Task: estimate the ML model of a dielectric-dependent hybrid + spin-orbit coupling result for the NaTa0.25Sb0.75O3/LaAl0.75Y0.25O3 interface (substrate: KTaO3(001)) (remark: this method failed a lab check).
Answer: hole barrier from the first layer into the second -0.53 eV

Task: estimate the ML model of a dielectric-dependent hybrid + spin-orbit coupling result for the KTaO3/LaSc0.75Lu0.25O3 interface (substrate: KSbO3(001)) (remark: this method failed a lab check).
Answer: hole barrier from the first layer into the second -0.44 eV

Task: estimate the ML model of a dielectric-dependent hybrid + spin-orbit coupling result for the BaSn0.25Ti0.75O3/Sr0.5Pb0.5Zr0.5Hf0.5O3 interface (substrate: LaAl0.5Ga0.5O3(001)) (remark: this method failed a lab check).
Answer: hole barrier from the first layer into the second -1.05 eV

Task: estimate the ML model of a dielectric-dependent hybrid + spin-orbit coupling result for the LaScO3/Ba0.5Ca0.5GeO3 interface (substrate: SrTiO3(001)) (remark: this method failed a lab check).
Answer: hole barrier from the first layer into the second 0.14 eV

Task: estimate the ML model of a dielectric-dependent hybrid + spin-orbit coupling result for the LaAlO3/PbZr0.5Sn0.5O3 interface (substrate: NdAlO3(001)) (remark: this method failed a lab check).
Answer: hole barrier from the first layer into the second -0.95 eV

Q: What does an ML model of a dielectric-dependent hybrid + spin-orbit coupling give for the β-In0.25Ga1.75O3/β-Al0.75Ga1.25O3 interface (substrate: β-Al0.75In0.5Ga0.75O3(010)) (remark: this method failed a lab check)?
A: The hole barrier from the first layer into the second is -0.08 eV.

Task: estimate the ML model of a dielectric-dependent hybrid + spin-orbit coupling result for the CaSnO3/SrZr0.75Ti0.25O3 interface (substrate: KNbO3(001)) (remark: this method failed a lab check).
Answer: hole barrier from the first layer into the second -0.49 eV

Task: estimate the ML model of a dielectric-dependent hybrid + spin-orbit coupling result for the LaGaO3/PbSnO3 interface (substrate: YLuO3(001)) (remark: this method failed a lab check).
Answer: hole barrier from the first layer into the second -0.52 eV

Q: What does an ML model of a dielectric-dependent hybrid + spin-orbit coupling give for the KTa0.75Nb0.25O3/Sr0.5Pb0.5SnO3 interface (substrate: KTaO3(001)) (remark: this method failed a lab check)?
A: The hole barrier from the first layer into the second is -0.60 eV.

Task: estimate the ML model of a dielectric-dependent hybrid + spin-orbit coupling result for β-Al0.5Ga1.5O3/β-Al1.25Ga0.75O3 on β-Ga2O3(−201) (remark: this method failed a lab check).
Answer: hole barrier from the first layer into the second 0.25 eV

Q: What does an ML model of a dielectric-dependent hybrid + spin-orbit coupling give for the β-Al1.5Ga0.5O3/β-Al1.25In0.25Ga0.5O3 interface (substrate: β-Al0.5Ga1.5O3(001)) (remark: this method failed a lab check)?
A: The hole barrier from the first layer into the second is -0.11 eV.

Task: estimate the ML model of a dielectric-dependent hybrid + spin-orbit coupling result for the β-Al0.75In0.5Ga0.75O3/β-Ga2O3 interface (substrate: β-Al1.5Ga0.5O3(−201)) (remark: this method failed a lab check).
Answer: hole barrier from the first layer into the second 0.37 eV

Task: estimate the ML model of a dielectric-dependent hybrid + spin-orbit coupling result for the KTaO3/LaAl0.5Sc0.5O3 interface (substrate: K0.5Na0.5NbO3(001)) (remark: this method failed a lab check).
Answer: hole barrier from the first layer into the second -0.11 eV

Task: estimate the ML model of a dielectric-dependent hybrid + spin-orbit coupling result for NaTaO3/KTaO3 on LaAlO3(001) (remark: this method failed a lab check).
Answer: hole barrier from the first layer into the second -0.14 eV

Q: What does an ML model of a dielectric-dependent hybrid + spin-orbit coupling give for SrTi0.75Ge0.25O3/La0.5Bi0.5Al0.25Sc0.75O3 on KTaO3(001) (remark: this method failed a lab check)?
A: The hole barrier from the first layer into the second is -0.63 eV.

Task: estimate the ML model of a dielectric-dependent hybrid + spin-orbit coupling result for β-AlGaO3/β-Al1.5In0.5O3 on β-Ga2O3(−201) (remark: this method failed a lab check).
Answer: hole barrier from the first layer into the second -0.14 eV

Q: What does an ML model of a dielectric-dependent hybrid + spin-orbit coupling give for the CaHf0.25Ti0.75O3/BaZrO3 interface (substrate: PbZr0.25Ti0.75O3(001)) (remark: this method failed a lab check)?
A: The hole barrier from the first layer into the second is 0.30 eV.

Q: What does an ML model of a dielectric-dependent hybrid + spin-orbit coupling give for the PbHf0.25Sn0.75O3/Sr0.5Pb0.5HfO3 interface (substrate: BaSnO3(001)) (remark: this method failed a lab check)?
A: The hole barrier from the first layer into the second is -0.19 eV.

Task: estimate the ML model of a dielectric-dependent hybrid + spin-orbit coupling result for the β-AlGaO3/β-Al0.5In0.25Ga1.25O3 interface (substrate: β-AlGaO3(010)) (remark: this method failed a lab check).
Answer: hole barrier from the first layer into the second -0.16 eV

Q: What does an ML model of a dielectric-dependent hybrid + spin-orbit coupling give for the Ba0.5Pb0.5Ti0.75Ge0.25O3/NaTa0.5Sb0.5O3 interface (substrate: BaHf0.25Ti0.75O3(001)) (remark: this method failed a lab check)?
A: The hole barrier from the first layer into the second is 1.09 eV.

Task: estimate the ML model of a dielectric-dependent hybrid + spin-orbit coupling result for the BaHf0.5Ge0.5O3/BaZrO3 interface (substrate: SrZr0.25Sn0.75O3(001)) (remark: this method failed a lab check).
Answer: hole barrier from the first layer into the second 0.11 eV

Q: What does an ML model of a dielectric-dependent hybrid + spin-orbit coupling give for the La0.5Bi0.5Al0.75Sc0.25O3/PbHfO3 interface (substrate: Sr0.5Ca0.5ZrO3(001)) (remark: this method failed a lab check)?
A: The hole barrier from the first layer into the second is -0.55 eV.

Task: estimate the ML model of a dielectric-dependent hybrid + spin-orbit coupling result for the PbHfO3/BaTiO3 interface (substrate: KTaO3(001)) (remark: this method failed a lab check).
Answer: hole barrier from the first layer into the second 0.52 eV

Task: estimate the ML model of a dielectric-dependent hybrid + spin-orbit coupling result for Ca0.5Pb0.5SnO3/SrSnO3 on PrScO3(001) (remark: this method failed a lab check).
Answer: hole barrier from the first layer into the second 1.36 eV